- Li4Ca2MgGe2N6 (11-1) (C2/m, no. 12): ML-r2SCAN predicted E_g,surf 2.20 eV
- Cs2Ag2SnS4 (Fddd), (001) surface: ML-r2SCAN+rVV10 predicted E_g,surf 2.22 eV
- Li7I8 (20-1) (C2/m, no. 12): ML-r2SCAN+rVV10 predicted E_g,surf 1.58 eV
- La4ZnSi2S3O8 (11-20) (P3m1, no. 156): ML-r2SCAN predicted E_g,surf 2.80 eV
- ordered Cd0.875Zn0.125S (100) (F-43m, no. 216): ML-r2SCAN+rVV10 predicted E_g,surf 1.61 eV
- SrSe (210) (Fm-3m, no. 225): ML-r2SCAN predicted E_g,surf 2.49 eV
- Mn2HgSiTe4 (001) (I-42m, no. 121): ML-r2SCAN+rVV10 predicted E_g,surf 0.63 eV
- CaLa2O4 (001) (Pnma, no. 62): ML-r2SCAN predicted E_g,surf 3.49 eV